Machine-learning estimates, not calculations

Pt₅Se₄(001)/BiPO₄(101̄0) stack | ML-predicted r2SCAN+rVV10 (remark: this method failed a lab check: work of separation) | work of separation: 0.46 J/m²
Fm-3m PmPo(100) on Immm V3B4(110) | ML-predicted r2SCAN+rVV10 | work of separation: 2.11 J/m²
Ba₂PCl(0001)/Te₂O₅(100) stack | ML-predicted r2SCAN+rVV10 | work of separation: 1.18 J/m²
hexagonal CdS(112̄0)/In₂Ge₂O₇(010) stack | ML-predicted r2SCAN+rVV10 | work of separation: 0.93 J/m²
film of Ce(001) on YPO₄(100) | ML-predicted r2SCAN+rVV10 (remark: this method failed a lab check: a work of adhesion's change between two substrates) | work of separation: 1.19 J/m²
C2/c Pd5B2(201) on R-3m Bi3Se4(0001) | ML-predicted r2SCAN+rVV10 | work of separation: 1.49 J/m²
VTc(100)/Cu(110) stack | ML-predicted r2SCAN+rVV10 | work of separation: 3.88 J/m²
ZrS₂(0001)/BPO₄(100) stack | ML-predicted r2SCAN+rVV10 | work of separation: 0.16 J/m²